Surrogate-model predictions

MoSe2(0001) grown on PdSe2(001) was studied in surrogate r2SCAN+rVV10, where its work per unit area to separate the interface into two free surfaces equals 0.3 J/m^2.
R-3c Fe2O3(0001) on Pnma GeS(100) was studied in surrogate r2SCAN+rVV10, where its work per unit area to separate the interface into two free surfaces equals 0.8 J/m^2.
Within surrogate r2SCAN+rVV10, Fm-3m Co(110) on Fd-3m LaNi2(110) is found to have a work per unit area to separate the interface into two free surfaces of 3.9 J/m^2.
I4/mmm Pt2Si(101) on I4/mcm Fe2B(101) was studied in surrogate r2SCAN+rVV10, where its work per unit area to separate the interface into two free surfaces equals 3.1 J/m^2.
SrPd2(111) grown on NbTe4(111) was studied in surrogate r2SCAN+rVV10, where its work per unit area to separate the interface into two free surfaces equals 1.9 J/m^2.
Within surrogate r2SCAN+rVV10, TiAl3(112) grown on ZnSiN2(010) (remark: this method failed a lab check: work of separation) is found to have a work per unit area to separate the interface into two free surfaces of 2.5 J/m^2.
TeO3(01-12) grown on tetragonal ZrO2(001) was studied in surrogate r2SCAN+rVV10, where its work per unit area to separate the interface into two free surfaces equals 2.3 J/m^2.
Within surrogate r2SCAN+rVV10, ScPdSb(110) grown on KPrTe2(10-14) is found to have a work per unit area to separate the interface into two free surfaces of 0.8 J/m^2.
HfC(100) grown on AlB2-type YSi2(10-11) was studied in surrogate r2SCAN+rVV10, where its work per unit area to separate the interface into two free surfaces equals 1.6 J/m^2.
Within surrogate r2SCAN+rVV10, CrB4(001) grown on Li3Sb(111) (remark: this method failed a lab check: work of separation) is found to have a work per unit area to separate the interface into two free surfaces of 1.7 J/m^2.
ZrIr3(100) grown on monoclinic MoO2(010) was studied in surrogate r2SCAN+rVV10, where its work per unit area to separate the interface into two free surfaces equals 2.7 J/m^2.
Within surrogate r2SCAN+rVV10, I41/amd Sn(101) on I41/amd Mo2N(100) is found to have a work per unit area to separate the interface into two free surfaces of 2.1 J/m^2.
HfGe2(010) grown on BaCu2S2(100) was studied in surrogate r2SCAN+rVV10 (remark: this method failed a lab check: work of separation), where its work per unit area to separate the interface into two free surfaces equals 2 J/m^2.
Within surrogate r2SCAN+rVV10, Zr2Ni(110) grown on Al4CO4(110) (remark: this method failed a lab check: work of separation) is found to have a work per unit area to separate the interface into two free surfaces of 2.3 J/m^2.
I41/amd YPO4(110) on I41/amd YVO4(110) was studied in surrogate r2SCAN+rVV10, where its work per unit area to separate the interface into two free surfaces equals 1.4 J/m^2.
Within surrogate r2SCAN+rVV10, Pbcn FeAl3Si2(001) on F-43m InAs(100) (remark: this method failed a lab check: work of separation) is found to have a work per unit area to separate the interface into two free surfaces of 2.1 J/m^2.
PtSn2(111) grown on SnO2(100) was studied in surrogate r2SCAN+rVV10 (remark: this method failed a lab check: work of separation), where its work per unit area to separate the interface into two free surfaces equals 0.8 J/m^2.
Within surrogate r2SCAN+rVV10, ThOTe(001) grown on cubic CdS(100) is found to have a work per unit area to separate the interface into two free surfaces of 0.5 J/m^2.
TiB2(0001) grown on Sr2NBr(0001) was studied in surrogate r2SCAN+rVV10 (remark: this method failed a lab check: work of separation), where its work per unit area to separate the interface into two free surfaces equals 1.2 J/m^2.
Within surrogate r2SCAN+rVV10, Im-3m Li(110) on I4/mmm Li2CN2(101) (remark: this method failed a lab check: work of separation) is found to have a work per unit area to separate the interface into two free surfaces of 0.4 J/m^2.
Zr9S2(001) grown on NbAs(001) was studied in surrogate r2SCAN+rVV10, where its work per unit area to separate the interface into two free surfaces equals 4.3 J/m^2.
Within surrogate r2SCAN+rVV10, Im-3m Na(100) on Fm-3m BaSe(100) (remark: this method failed a lab check: work of separation) is found to have a work per unit area to separate the interface into two free surfaces of 0.3 J/m^2.
Within surrogate r2SCAN+rVV10, YPd3(110) grown on MnF2(100) (remark: this method failed a lab check: work of separation) is found to have a work per unit area to separate the interface into two free surfaces of 1.6 J/m^2.
ScSi(111) grown on Er(10-10) was studied in surrogate r2SCAN+rVV10, where its work per unit area to separate the interface into two free surfaces equals 2.4 J/m^2.
TiSe(10-10) grown on YRh2(100) was studied in surrogate r2SCAN+rVV10, where its work per unit area to separate the interface into two free surfaces equals 2.2 J/m^2.
TiSi2(010) [Fddd] grown on CoSi2(111) was studied in surrogate r2SCAN+rVV10, where its work per unit area to separate the interface into two free surfaces equals 2.7 J/m^2.
Within surrogate r2SCAN+rVV10, Al(110) grown on HoS(100) is found to have a work per unit area to separate the interface into two free surfaces of 1.2 J/m^2.
Ir4Si5(100) grown on Na(110) was studied in surrogate r2SCAN+rVV10, where its work per unit area to separate the interface into two free surfaces equals 1.6 J/m^2.
Al(111) grown on LaInO3(110) was studied in surrogate r2SCAN+rVV10 (remark: this method failed a lab check: work of separation), where its work per unit area to separate the interface into two free surfaces equals 1.7 J/m^2.
Within surrogate r2SCAN+rVV10, R-3m Ti5Al2C3(0001) on I4/mmm MoSi2(110) is found to have a work per unit area to separate the interface into two free surfaces of 4.7 J/m^2.
Ti2AlC(0001) grown on cubic CuI(111)B was studied in surrogate r2SCAN+rVV10 (remark: this method failed a lab check: work of separation), where its work per unit area to separate the interface into two free surfaces equals 2.4 J/m^2.
Fm-3m Mg2Sn(110) on Fm-3m CdO(100) was studied in surrogate r2SCAN+rVV10, where its work per unit area to separate the interface into two free surfaces equals 1.4 J/m^2.